Estimated by a model fitted to DFT

niobium diselenide (0001) (P6₃/mmc) deposited on lanthanum oxide (011̄1) (P3̄m1); ML-estimated r2SCAN+rVV10 (remark: this method failed a lab check: work of separation); interface separation energy: 0.61 J/m^2